RhAs on InAlP2(110); ML-DFT-r2SCAN; specific interfacial energy 0.58 J/m²
HfMo2 on ZnO(10-10); ML-DFT-r2SCAN; specific interfacial energy -1.89 J/m²
La3S4/α-Ga2O3(0001); ML-DFT-r2SCAN; specific interfacial energy -1.19 J/m²
GdSi/In2AsP(110); ML-DFT-r2SCAN; specific interfacial energy -0.45 J/m²
YZn12 on InAs(110); ML-DFT-r2SCAN; specific interfacial energy 0.63 J/m²
GdSi2/GaN(000-1); ML-DFT-r2SCAN; specific interfacial energy 0.23 J/m²
Ni2B on ZnTe(001); ML-DFT-r2SCAN; specific interfacial energy 1.51 J/m²
VPt3 on CdS(0001); ML-DFT-r2SCAN; specific interfacial energy 1.04 J/m²